BaLa₂Au₂S₇ in Pbam by ML-r2SCAN → ε(0) 17.1
La₂O₃–Al₂O₃–ZrO₂–HfO₂ glass (56.8 mol% La₂O₃, 12.7 mol% Al₂O₃, 22 mol% ZrO₂, 8.5 mol% HfO₂) by ML-r2SCAN+rVV10 (remark: a learned potential made the glass) → mass density (ρ) 5.98 g cm⁻³
TlPa(BO₃)₂ in C2/c, H in an interstitial position by ML-HSE06 (remark: further charges may be stable) → (0/-1) defect level above the top of the valence band 3.54 eV
Ta (110)–RhSi (110) (FeSi structure) interface by ML-r2SCAN+rVV10 (remark: this method failed a lab check) → work of interfacial separation per unit area 4.20 J m-2
DyVO₄ in Ia3̄d, substitutional Mg on the Dy site, in the growth that favours it most by ML-r2SCAN with HSE06 band edges (remark: further charges may be stable) → formation energy (EF = Eg/2) 1.41 eV
YScₓIn₁₋ₓO₃ (x = 0.75)/SrSnO₃ heterojunction, strained to K₀.₅Ag₀.₅NbO₃ (001) by an ML model of a dielectric-dependent hybrid+SOC (remark: this method failed a lab check) → Ec(second layer) - Ec(first layer) -2.84 eV
solid solution of rhenium in tungsten at a temperature of 900 K by ML-r2SCAN → free energy of grain boundary segregation -0.53 eV
K₂Ba₂MnHg₂Te₆ in P4̄2m by ML-HSE06 → predicted band-gap energy 1.38 eV
WIrP (112) in P4/nmm by ML-r2SCAN → surface energy σ 1.88 J m-2
Bi₆₁Y₂₆Se₁₃ glass by ML-r2SCAN+rVV10 (remark: a learned potential made the glass) → E-modulus 38.2 GPa
WRuB (201) in Pnma by ML-r2SCAN → surface energy σ 3.06 J m-2
cubic Al (111) on a cubic CdTe (110) substrate by ML-r2SCAN+rVV10 with HSE06 band edges (remark: this method failed a lab check) → n-SBH 0.24 eV